Properties predicted by machine learning (not first-principles results):

- NdO$_{1.09}$N$_{0.27}$/gallium nitride: ML-r2SCAN with hybrid band edges (remark: a learned potential made the glass; this method failed a lab check; 4f levels left out) conduction-band offset ΔE$_{c}$ (Nd$_{1}$O$_{1.09}$N$_{0.27}$ relative to GaN) 0.75 eV
- Zr$_{0.6}$Al$_{0.4}$N$_{1.2}$/silicon: ML-r2SCAN with hybrid band edges (remark: a learned potential made the glass; this method failed a lab check) conduction-band offset ΔE$_{c}$ (Zr$_{0.6}$Al$_{0.4}$N$_{1.2}$ relative to Si) 0.40 eV
- Ge$_{0.7}$Hf$_{0.3}$O$_{1.71}$N$_{0.19}$/gallium nitride: ML-r2SCAN with hybrid band edges (remark: a learned potential made the glass; this method failed a lab check) conduction-band offset ΔE$_{c}$ (Ge$_{0.7}$Hf$_{0.3}$O$_{1.71}$N$_{0.19}$ relative to GaN) 1.24 eV
- Ba$_{0.5}$Ni$_{0.5}$O$_{0.73}$N$_{0.18}$/gallium nitride: ML-r2SCAN with hybrid band edges (remark: a learned potential made the glass; this method failed a lab check) conduction-band offset ΔE$_{c}$ (Ba$_{0.5}$Ni$_{0.5}$O$_{0.73}$N$_{0.18}$ relative to GaN) 0.84 eV
- Sm$_{0.6}$Ti$_{0.4}$O$_{1.7}$/4H-SiC: ML-r2SCAN with hybrid band edges (remark: a learned potential made the glass; this method failed a lab check; 4f levels left out) conduction-band offset ΔE$_{c}$ (Sm$_{0.6}$Ti$_{0.4}$O$_{1.7}$ relative to 4H-SiC) -0.08 eV
- Sn$_{0.8}$Al$_{0.2}$O$_{0.76}$N$_{0.76}$/indium phosphide: ML-r2SCAN with hybrid band edges (remark: a learned potential made the glass; this method failed a lab check) conduction-band offset ΔE$_{c}$ (Sn$_{0.8}$Al$_{0.2}$O$_{0.76}$N$_{0.76}$ relative to InP) 0.09 eV
- Zn$_{0.8}$Ba$_{0.2}$O/monolayer tungsten diselenide: ML-r2SCAN with hybrid band edges (remark: a learned potential made the glass; this method failed a lab check) conduction-band offset ΔE$_{c}$ (Zn$_{0.8}$Ba$_{0.2}$O$_{1}$ relative to WSe$_{2}$) 0.81 eV
- La$_{0.5}$Ti$_{0.5}$O$_{1.27}$N$_{0.32}$/4H-SiC: ML-r2SCAN with hybrid band edges (remark: a learned potential made the glass; this method failed a lab check) conduction-band offset ΔE$_{c}$ (La$_{0.5}$Ti$_{0.5}$O$_{1.27}$N$_{0.32}$ relative to 4H-SiC) -0.23 eV
- Al$_{0.6}$Ga$_{0.4}$O$_{1.5}$/gallium antimonide: ML-r2SCAN with hybrid band edges (remark: a learned potential made the glass; this method failed a lab check) conduction-band offset ΔE$_{c}$ (Al$_{0.6}$Ga$_{0.4}$O$_{1.5}$ relative to GaSb) 1.16 eV
- Y$_{0.9}$Al$_{0.1}$O$_{1.5}$/SiGe$_{3}$: ML-r2SCAN with hybrid band edges (remark: a learned potential made the glass; this method failed a lab check) conduction-band offset ΔE$_{c}$ (Y$_{0.9}$Al$_{0.1}$O$_{1.5}$ relative to SiGe$_{3}$) 2.31 eV
- Hf$_{0.8}$Ga$_{0.2}$O$_{1.9}$/germanium: ML-r2SCAN with hybrid band edges (remark: a learned potential made the glass; this method failed a lab check) conduction-band offset ΔE$_{c}$ (Hf$_{0.8}$Ga$_{0.2}$O$_{1.9}$ relative to Ge) 2.47 eV
- AlO$_{0.6}$N$_{0.6}$/silicon: ML-r2SCAN with hybrid band edges (remark: a learned potential made the glass; this method failed a lab check) conduction-band offset ΔE$_{c}$ (Al$_{1}$O$_{0.6}$N$_{0.6}$ relative to Si) 1.07 eV
- amorphous P0.8Be0.2O2.2 on SiGe: ML-r2SCAN with hybrid band edges (remark: a learned potential made the glass; this method failed a lab check) conduction-band offset ΔE$_{c}$ (P$_{0.8}$Be$_{0.2}$O$_{2.2}$ relative to SiGe) 4.10 eV
- amorphous Ga2Ge2O7 on GaN: ML-r2SCAN with hybrid band edges (remark: a learned potential made the glass; this method failed a lab check) conduction-band offset ΔE$_{c}$ (Ga$_{2}$Ge$_{2}$O$_{7}$ relative to GaN) 0.75 eV
- amorphous Hf0.8Al0.2O1.9 on InP: ML-r2SCAN with hybrid band edges (remark: a learned potential made the glass; this method failed a lab check) conduction-band offset ΔE$_{c}$ (Hf$_{0.8}$Al$_{0.2}$O$_{1.9}$ relative to InP) 2.75 eV
- La$_{0.6}$Er$_{0.4}$O$_{0.91}$N$_{0.39}$/gallium nitride: ML-r2SCAN with hybrid band edges (remark: a learned potential made the glass; this method failed a lab check; 4f levels left out) conduction-band offset ΔE$_{c}$ (La$_{0.6}$Er$_{0.4}$O$_{0.91}$N$_{0.39}$ relative to GaN) 0.72 eV
- Ge$_{0.5}$Nb$_{0.5}$O$_{1.37}$N$_{0.59}$/silicon: ML-r2SCAN with hybrid band edges (remark: a learned potential made the glass; this method failed a lab check) conduction-band offset ΔE$_{c}$ (Ge$_{0.5}$Nb$_{0.5}$O$_{1.37}$N$_{0.59}$ relative to Si) 0.21 eV
- Ga$_{0.8}$Ge$_{0.2}$O$_{1.6}$/gallium nitride: ML-r2SCAN with hybrid band edges (remark: a learned potential made the glass; this method failed a lab check) conduction-band offset ΔE$_{c}$ (Ga$_{0.8}$Ge$_{0.2}$O$_{1.6}$ relative to GaN) 0.52 eV
- amorphous Be0.7Si0.3O1.3 on GaN: ML-r2SCAN with hybrid band edges (remark: a learned potential made the glass; this method failed a lab check) conduction-band offset ΔE$_{c}$ (Be$_{0.7}$Si$_{0.3}$O$_{1.3}$ relative to GaN) 3.63 eV
- Hf$_{0.9}$Ba$_{0.1}$O$_{1.16}$N$_{0.5}$/4H-SiC: ML-r2SCAN with hybrid band edges (remark: a learned potential made the glass; this method failed a lab check) conduction-band offset ΔE$_{c}$ (Hf$_{0.9}$Ba$_{0.1}$O$_{1.16}$N$_{0.5}$ relative to 4H-SiC) 0.24 eV
- germanium dioxide/monolayer molybdenum ditelluride: ML-r2SCAN with hybrid band edges (remark: a learned potential made the glass; this method failed a lab check) conduction-band offset ΔE$_{c}$ (GeO$_{2}$ relative to MoTe$_{2}$) 0.13 eV
- amorphous B0.8Ba0.2O1.02P0.25 on 4H-SiC: ML-r2SCAN with hybrid band edges (remark: a learned potential made the glass; this method failed a lab check) conduction-band offset ΔE$_{c}$ (B$_{0.8}$Ba$_{0.2}$O$_{1.02}$P$_{0.25}$ relative to 4H-SiC) 2.33 eV
- Zn$_{0.6}$Y$_{0.4}$O$_{1.2}$/gallium nitride: ML-r2SCAN with hybrid band edges (remark: a learned potential made the glass; this method failed a lab check) conduction-band offset ΔE$_{c}$ (Zn$_{0.6}$Y$_{0.4}$O$_{1.2}$ relative to GaN) 0.13 eV
- amorphous Zr0.9Ba0.1O1.9 on Si: ML-r2SCAN with hybrid band edges (remark: a learned potential made the glass; this method failed a lab check) conduction-band offset ΔE$_{c}$ (Zr$_{0.9}$Ba$_{0.1}$O$_{1.9}$ relative to Si) 1.27 eV